{"formula": "FrSc4Pt12In2Sn2", "sg": "P4/mmm", "xc": "ML-DFT (r2SCAN)", "modulus of elasticity in shear [GPa]": 38.2}
{"formula": "Ba8PdAgAu2", "sg": "No. 10", "case": "(110)-oriented surface", "xc": "ML-DFT (r2SCAN)", "r2SCAN-calculated hydrogen adsorption energy ΔE_H [eV]": -0.56}
{"formula": "Al4SbGaTe2", "sg": "P2/m", "xc": "ML-r2SCAN+rVV10", "plasma frequency ω_p [eV]": 3.06}
{"formula": "amorphous La–Nb–Se (39 at.% La, 23 at.% Nb and 38 at.% Se)", "xc": "ML-r2SCAN+rVV10", "remark": "a learned potential made the glass", "Young's modulus of elasticity [GPa]": 55}